The ML-estimated band gap energy of Ga8RhS8 lies near 2.2 eV.
The ML-estimated band gap energy of tetragonal Cd0.92Mn0.08SiP2 (I-42d) lies near 2.1 eV.
The ML-estimated a lattice parameter of rhombohedral MnSi6Ca8O21 (space group R-3c) lies near 1.030 nm.
The ML-estimated band gap energy of TmLiS2 lies near 4.1 eV.
The ML-estimated highest phonon frequency of Sr3V2ZnO9 lies near 860 cm⁻¹.
The ML-estimated static dielectric constant of Sr3SbO lies near 20.
The ML-estimated average volume per atom of Li2Ta15O32 lies near 11.62 Å³.
The ML-estimated a lattice parameter of cubic Zn11Ho2 (space group Pm-3) lies near 0.5869 nm.